Estimates, from a fitted model

Columns: ML-estimated fundamental gap [eV]; ML-estimated volume per atom [Å³]; ML-estimated melting temperature T_m [K]; ML-estimated Debye temperature θ_D [K]
RbGaW3S8 = 1.3 22 1400 237
Ge2SbS1.86O0.14I3 [Cmcm] = 1.7 33 590 139
Na1.9K0.1MnGe2Se6 = 2.0 27 850 182
Ta0.02Nb0.98AgSe2O7 = 3.1 14.1 990 332
KCl0.82Br0.18 = 7.8 32 1000 215
Ca4Sr2Tl2Te5Se12 = 1.4 29 1000 192
Y4GaSb0.2As0.8S9 = 2.2 21 1400 315
Cs2Li0.9Na0.1Cl2I = 6.3 35 770 154
C5HGaPd4 = 1.7 13.2 950 257
W0.8Hf0.2Se2 = 1.0 21 1600 220
Ba0.96Pd0.04F2 = 5.5 19.9 1500 275
Ag2GeP2 = 0.9 18.9 1000 241
Pb0.9Sr0.1S = 0.9 26 1300 201
CsMg0.3PPb0.7O4 = 4.4 16.9 1200 261
BaZrS0.67Se2.33 = 1.4 27 1700 232
ZnGa4Sb4Se = 0.9 27 1100 266